Estimated by a model fitted to DFT

crystal	case	method	remark	+1/-1 level, VBM-referenced [eV]
monoclinic HfO2	Sn replacing a Hf atom next to interstitial H	ML-estimated HSE06	shallow levels aren't counted	3.9